Estimates from a network trained on simulations for known or invented materials (not first-principles results)

* Mg₃Be₂V₅Si₅O₂₀ (#2): ML-r2SCAN+U mean linear thermal expansion at 300 K 5.9 ppm/K
* Mn₃Tl₄Si₆Te₁₆Se₆ (#166): ML-r2SCAN+rVV10 mean linear thermal expansion at 300 K 16.7 ppm/K
* LiLaAmRh3O10 (P-31m): ML-r²SCAN mean linear thermal expansion at 300 K 7.6 ppm/K
* Co₆B (#194): ML-r2SCAN, quasi-harmonic to first order mean linear thermal expansion at 300 K by r2SCAN 12.2 10⁻⁶/K
* Zr10SbAsS8 (R3): ML-r2SCAN+rVV10, quasi-harmonic to first order mean linear thermal expansion at 300 K by r2SCAN 9.1 10⁻⁶/K
* AcCoSi (#198): ML-r²SCAN mean linear thermal expansion at 300 K 7.9 ppm/K
* AgAuTeS₃ (#11): ML-r2SCAN+rVV10, quasi-harmonic to first order mean linear thermal expansion at 300 K by r2SCAN 12.5 10⁻⁶/K
* Y₂SeS₂ (#164): ML-r2SCAN+rVV10 mean linear thermal expansion at 300 K 10.0 ppm/K
* Y6PdGe2 (P-62m): ML-r2SCAN, quasi-harmonic to first order mean linear thermal expansion at 300 K by r2SCAN 11.8 10⁻⁶/K
* NiCu₆Sn (#59): ML-r2SCAN, quasi-harmonic to first order mean linear thermal expansion at 300 K by r2SCAN 16.4 10⁻⁶/K
* Sr₃LaMn₂W₂O₁₂ (#1): ML-r2SCAN+U mean linear thermal expansion at 300 K 9.7 ppm/K
* YN₂ (#139): ML-r2SCAN, quasi-harmonic to first order mean linear thermal expansion at 300 K by r2SCAN 13.3 10⁻⁶/K
* La₂IrPt (#26): ML-r²SCAN mean linear thermal expansion at 300 K 10.0 ppm/K
* MgB (#141): ML-r2SCAN, quasi-harmonic to first order mean linear thermal expansion at 300 K by r2SCAN 13.0 10⁻⁶/K
* Zr₃Pd₃PtAu (#115): ML-r²SCAN mean linear thermal expansion at 300 K 10.0 ppm/K
* ScTa₂Co₃B₂ (#10): ML-r2SCAN, quasi-harmonic to first order mean linear thermal expansion at 300 K by r2SCAN 7.0 10⁻⁶/K
* Sr₃CaV₂O₉ (#165): ML-r2SCAN, quasi-harmonic to first order mean linear thermal expansion at 300 K by r2SCAN 15.3 10⁻⁶/K
* IrPtZn₄Ge₂ (#8): ML-r2SCAN, quasi-harmonic to first order mean linear thermal expansion at 300 K by r2SCAN 13.3 10⁻⁶/K
* C₄H₈BrNO₂ (#19): ML-r2SCAN, quasi-harmonic to first order mean linear thermal expansion at 300 K by r2SCAN 25.0 10⁻⁶/K
* SrLaAl2Ga2Ag8 (I4/mmm): ML-r2SCAN, quasi-harmonic to first order mean linear thermal expansion at 300 K by r2SCAN 18.7 10⁻⁶/K
* ScZrGe₂ (#109): ML-r2SCAN, quasi-harmonic to first order mean linear thermal expansion at 300 K by r2SCAN 10.2 10⁻⁶/K
* V₁₂Co₆Ge₅Pt₃ (#79): ML-r2SCAN, quasi-harmonic to first order mean linear thermal expansion at 300 K by r2SCAN 9.3 10⁻⁶/K
* B4O3N2 (Fdd2): ML-r2SCAN, quasi-harmonic to first order mean linear thermal expansion at 300 K by r2SCAN 4.6 10⁻⁶/K
* RhBi (#63): ML-r²SCAN mean linear thermal expansion at 300 K 13.0 ppm/K